formula; space group; case; theory; remark; result
film of InGaSb₂ (100) [zincblende (110)] on MnF₂ (110); -; -; ML-r2SCAN+rVV10 with HSE06 band edges; -; valence offset (film less substrate) 2.63 eV
SiO₂/HfO₂ (amorphous, oxide dipole layer with Sr/Cs = 75/25); -; -; ML-r²SCAN; "a learned potential made the glass; this method failed a lab check; the HfO2 is largely crystalline"; threshold shift -1.440 V
trigonal RbKZn₂As₂; #164; -; ML-r2SCAN+rVV10; -; mean electron mass 0.105 m_e
SrZr₀.₂₅Ge₀.₇₅O₃/LaAl₀.₂₅Sc₀.₇₅O₃ heterojunction, (001) orientation, at the in-plane lattice constant of SrHf₀.₇₅Ti₀.₂₅O₃; -; -; an ML model of a dielectric-dependent hybrid + spin-orbit coupling; this method failed a lab check; hole barrier from the first layer into the second 0.07 eV
LuZnOx glass (Lu:Zn = 79:21); -; -; ML-r2SCAN+rVV10; a learned potential made the glass; formation energy -3.30 eV/atom
amorphous Al48Si32Fe20 oxide; -; -; ML-r2SCAN with HSE06's shift; "a learned potential made the glass; this method failed a lab check"; estimated Tauc gap 4.47 eV
cubic Th₃TlN; #221; (110) surface plane; ML-r2SCAN+rVV10; -; work function 2.94 eV
BeTe (110) covered by TiSe; -; -; ML-r2SCAN with HSE06 band edges; this method failed a lab check; electron barrier 1.86 eV
tetragonal Mg₃Ga₂; #127; (110) surface plane; ML-r²SCAN; -; work function 3.75 eV
amorphous SiO2/HfO2 with an oxide layer of 50% Ce and 50% Sm; -; -; ML-r²SCAN; "a learned potential made the glass; this method failed a lab check; the HfO2 is largely crystalline"; threshold shift -0.480 V
orthorhombic SrFe₂O₄; #63; Srᵢ; ML-HSE; further charges may be stable; transition level above valence band (+1/0) 2.90 eV
rhombohedral K₂Ir₃OF₁₂; #166; -; ML-r²SCAN; without LO-TO splitting; top optical phonon 699 cm-1
CuMg3Y6O13; P1; -; ML-r2SCAN+U; -; shear modulus 66 GPa
tetragonal Cu₂In₂TiS₄; #132; -; ML-r²SCAN; -; hole mass 0.94 m_e
rhombohedral Ti₃Al₂Ga₂C₆; #160; -; ML-r²SCAN; -; energy of formation -0.37 eV/atom
B (11-20) with a Ca₃VN₃ (001) overlayer, fit 2; -; -; ML-r2SCAN+rVV10; this method failed a lab check; work of separation 2.60 J/m²
cubic CuLa₃O₆; #206; V_O[0], O-rich; ML-r²SCAN; -; defect formation energy 1.32 eV
Ta; I-43m; dilute Ru solute; ML-r²SCAN; -; heat of solution from its element -1.19 eV
orthorhombic AlCrO₄F; #52; -; ML-HSE; -; estimated band gap 3.87 eV
monoclinic Ba₃Au₄Zn₇; #12; (11-1) surface plane; ML-r²SCAN; -; work function 2.94 eV
hexagonal SrGa₂As₂; #194; (10-12) surface plane; ML-r2SCAN+rVV10; -; surface energy 0.87 J/m2
orthorhombic Mg₂ZnCu₂NiTe₆; #44; -; ML-r²SCAN; -; estimated band gap 0.00 eV
ZnO (000-1) covered by LaSe; -; -; ML-r2SCAN with HSE06 band edges; this method failed a lab check; electron barrier 0.32 eV
InGaAs₂ (001) covered by LaOs₂; -; -; ML-r2SCAN with HSE06 band edges; this method failed a lab check; electron barrier -0.39 eV
trigonal V₃Re₃Sb₄; #150; -; ML-r²SCAN; -; bulk modulus 130 GPa
rhombohedral strontium nitride iodide; #166; (10-14) surface plane, from the bulk band edges; ML-HSE; -; ionization energy 3.98 eV
NbBaWOx glass (Nb:Ba:W = 38:37:25); -; -; ML-r2SCAN+rVV10; a learned potential made the glass; formation energy -2.88 eV/atom
tetragonal CuSbAs₂; #115; -; ML-GGA-PBEsol; -; shear modulus 26.3 GPa
film of SnO₂ (110) on CaMg₂As₂ (0001); -; -; ML-r2SCAN+rVV10 with HSE06 band edges; -; valence offset (film less substrate) -3.13 eV
tetragonal CuSr₅Se₈; #111; -; ML-r2SCAN+rVV10; -; shear modulus 23.4 GPa
rhombohedral barium magnesium carbonate; #148; V_Ba; ML-HSE; further charges may be stable; transition level above valence band (0/-1) 0.72 eV